Read every value below as a machine-learned estimate of what the stated method would give, not as a calculation or measurement. Some random noise has been added.

Within the ML-estimated r2SCAN+rVV10 approximation, the interfacial work of separation (both surfaces relaxed, impurity retained by the one that binds it more strongly) for an interface holding 4.3e14 atoms/cm² of Ti between Nb(110) and tugarinovite-structured MoO2(010) (remark: this method has passed no lab check, and failed one on pairs that react) takes the value 4.43 J m-2.
Within the ML-estimated r2SCAN+rVV10 approximation, the film-substrate work of separation (including relaxation, with the impurity remaining on the surface where it is more stable) for zircon-structured ZrSiO4(101) covered first with 13.6 atoms/nm² of P and then with Ni(111) (remark: this method failed a lab check: a work of adhesion's change between two substrates) takes the value about 0.54 J m-2.
Within ML-estimated r²SCAN, the relaxed film-substrate work of separation for Co(0001) in contact with N-terminated δ-MoN-structured MoN(11-20) across an interface containing B impurities at 4.5e14 cm⁻² (remark: not checked against measurements) comes to about 3.2 J m-2.
Here the film-substrate work of separation (including relaxation, with the impurity remaining on the surface where it is more stable) for an interface holding Zr impurities at 3.8e14 cm⁻² between Ir(111) and Fe2P-structured Pd2Si(11-21) (remark: this method has passed no lab check, and failed one on pairs that react) is given by ML-estimated r2SCAN+rVV10 as 3.81 J m-2.
The entry for Au(111) on rutile-structured IrO2(110) with 2.5 Cl atoms per square nanometre where the two meet (remark: this method has passed no lab check, and failed one on pairs that react) records the ML-estimated r2SCAN+rVV10 relaxed work of adhesion as 1.0 J m-2.
